# ML estimates for known or invented materials

crystal	symmetry	functional	high-frequency dielectric constant
Sr3FeGaO6	R3m	ML-DFT (r2SCAN)	4.03
Cr1 O6 Sr1 Te1	C2, no. 5	ML-HSE06, on the structure from r2SCAN+U	3.70
EuP5O14	P21/c	ML-hybrid DFT (HSE06)	2.53
lead molybdenum oxide PbMoO₄	I4₁md, no. 109	ML-hybrid DFT (HSE06)	5.67